Machine-learning estimates for real and hypothetical materials (not first-principles results)

Formula & Method & Mass density ρm [g/cc] \\
\hline
amorphous Sb79Mg21 oxide & an ML model of a learned potential & 4.3 \\
non-crystalline Ge20Te7S73 & an ML model of a learned potential & 2.6 \\
non-crystalline As37Sb9S54 & an ML model of a learned potential & 3.3 \\
amorphous Ge21Sb25Se33S21 & an ML model of a learned potential & 4.5 \\
amorphous Si78Mg22 oxynitride with 14% N & an ML model of a learned potential & 2.5 \\
non-crystalline (Al2O3)0.288(Y2O3)0.227(SiO2)0.379(TiO2)0.106 & an ML model of a learned potential & 3.5 \\
amorphous Si54Mg29Sr17 oxide & an ML model of a learned potential & 2.9 \\
non-crystalline (Al2O3)0.326(SiO2)0.551(Sc2O3)0.123 & an ML model of a learned potential & 2.7 \\